crystal & space group & system & method & remark & result \\
\hline
Ta₅Ge & P4̄m2 & - & ML-r2SCAN & - & cohesion energy 7.42 eV atom⁻¹ \\
AgInGeTe₄ & I4̄ & Hᵢ, at the allowed chemical potentials that minimize its formation energy & ML-r2SCAN+rVV10 with HSE06 band edges & further charges may be stable & formation energy in the -1 charge state with the Fermi level at the valence band maximum 2.43 eV \\
Tl3TcF7 & Cm & - & ML-r2SCAN+SOC & - & spin splitting ΔEVB 4.05 meV \\
Rh₉Ga₂Sb & P4/mmm & - & ML-r2SCAN & - & vt 2.85 km s⁻¹ \\